A fitted model's guesses for possibly hypothetical materials:

| Compound | Space group | Case | Method | Remark | Result |
|---|---|---|---|---|---|
| a-Si₀.₅₈Mg₀.₄₂OxNy (N/(N+O) = 0.1) | - | - | ML-r2SCAN | a learned potential made the glass | estimated energy gap including band tails 3.69 eV |
| CaAg₂W₄O₁₄ | C2, #5 | - | ML-r2SCAN | - | bulk elastic modulus 85 GPa |
| KAlAs₂Pb₂O₉ | P2₁/c, #14 | (11-1) surface, from the bulk band edges | ML-HSE06 | - | IP 6.95 eV |
| bismuth oxysulfide (011)/silver subfluoride (01-11) | - | - | ML-r2SCAN+rVV10 | this method failed a lab check | interface separation energy 0.77 J/m^2 |
| amorphous As65Al35 oxide | - | - | ML-HSE06 | a learned potential made the glass | estimated energy gap including band tails 4.70 eV |
| LiYMgWO6 | P21 | - | ML-r2SCAN | - | estimated VBM–CBM gap 4.10 eV |
| monolayer InSe on Zn(10-10) | - | - | ML-r2SCAN+rVV10 with HSE06 band edges | this method failed a lab check | Schottky barrier height for electrons 0.24 eV |
| TbHg(100)/lanthanum yttrium oxide (100) | - | - | ML-r2SCAN+rVV10 with HSE06 band edges | this method failed a lab check; 4f levels left out | Schottky barrier height for electrons 1.60 eV |
| CsAgCl2 | P4/nmm | (001) surface | ML-r2SCAN+rVV10 | - | IP 5.01 eV |
| ScSiP₂S₈ | C2/c, #15 | - | ML-HSE06+D3 | - | estimated VBM–CBM gap 2.67 eV |
| S₁₁H₁₂N₄O | Fm-3m, #225 | - | ML-r2SCAN+rVV10 | - | formation energy from the elements -0.24 eV/atom |
| CoBiSb | Pmn2₁, #31 | - | ML-PBEsol | - | elastic shear modulus 56 GPa |